Q: What does ML-r2SCAN+rVV10 shifted to the HSE06 gap give for tetragonal Ga₄Sb₃P [I-42m]?
A: The α_dir(589 nm) is 10 per μm.

Q: What does ML-DFT-r2SCAN give for tetragonal Ag₄UO₅ (silver uranium oxide) [I4/m]?
A: The phonon cutoff frequency is 702 cm⁻¹.

Q: What does ML-DFT-r2SCAN give for Ti4NbIr3 [Pmmm]?
A: The spin polarization ratio at the Fermi level is 7 %.

Task: estimate the ML-DFT-r2SCAN result for ZnCu11Ni4GePb3 [Pmm2].
Answer: spectral extent of optical hyperbolicity 0.00 eV